Ag₂ZnSnS₄ in I4̄ by ML-r2SCAN meta-GGA → total (electronic + ionic) dielectric constant 9.5
MgNi2AsO6 in P1 by ML-r2SCAN+U → hole eff. mass 7.3 m_0
1L SnSe supported on Rh(100) by ML-r2SCAN+rVV10 → unrelaxed work of adhesion 3.11 J m⁻²
Sc₂Rh₂Ge (111̄) in C2/c by ML-r2SCAN meta-GGA → DFT-r2SCAN adsorption energy of atomic oxygen -2.29 eV